Estimated by a model fitted to DFT

Task: estimate the ML-estimated HSE06 result for the C_O-O_i pair in α-quartz SiO2.
Answer: fixed-charge binding energy for C_O(-2) + O_i(-2) → C_O–O_i(-4) -2.24 eV

Q: What does ML-HSE06 give for Te on O's site next to Ti on Hf's site in polar orthorhombic HfO2?
A: The binding energy associated with Te_O(0) + Ti_Hf(-2) → Te_O–Ti_Hf(-2) is 0.93 eV.

Q: What does surrogate HSE06 give for substitutional Zn on the Hf site immediately neighbouring substitutional Ta on the Hf site in Hf0.5Zr0.5O2 in hafnia's polar orthorhombic form, with Hf and Zr in alternate (001) planes?
A: The defect-pair binding energy for Ta_Hf(+1) + Zn_Hf(-2) → Ta_Hf–Zn_Hf(-1) is 0.54 eV.

Q: What does ML-predicted HSE06 give for the nearest-neighbour configuration of interstitial Li and an interstitial H atom in fluorite CaF2?
A: The binding energy of the neutral pair is 4.42 eV.

Task: estimate the surrogate HSE06 result for substitutional Se on the S sublattice next to Zr replacing a Mo atom in 2H-MoS2 in P63/mmc.
Answer: binding energy at E_F = mid-gap -0.06 eV

Q: What does estimated HSE06 give for substitutional Be on the La sublattice next to C substituting for O in A-type La2O3?
A: The binding energy (positive if they attract) (Be_La(-1) + C_O(0) → Be_La–C_O(-1)) is 1.28 eV.

Task: estimate the ML-predicted HSE06 result for a vacancy of Ga next to interstitial K in zinc-blende GaP.
Answer: pair binding energy (v_Ga(-2) + K_i(+1) → v_Ga–K_i(-1)) 1.47 eV

Q: What does ML-HSE06 give for Ag at a Si site next to B at a C site in 4H-SiC in P63mc?
A: The binding energy (positive if they attract) (Fermi level at the conduction band's bottom) is -1.27 eV.

Q: What does ML-HSE06 give for the 1NN complex of interstitial Cr with P substituting for Si in β-Si3N4 in P63/m?
A: The neutral-state association energy is 2.85 eV.

Q: What does ML-estimated HSE06 give for one S atom in place of a host Se atom paired with the As_Se substitutional defect at nearest-neighbour distance in zinc-blende ZnSe?
A: The reaction energy gain for As_Se(+1) + S_Se(0) → As_Se–S_Se(+1) is 0.24 eV.

Task: estimate the ML-predicted HSE06 result for carbon in place of one nitrogen atom paired with interstitial aluminum in wurtzite AlN.
Answer: binding energy in the neutral charge state 4.99 eV

Q: What does ML-predicted HSE give for Ca on Ti's site next to interstitial vanadium (V, which isn't a vacancy) in rutile TiO2 in P42/mnm?
A: The binding energy (positive if they attract) (between neutral defects) is 5.14 eV.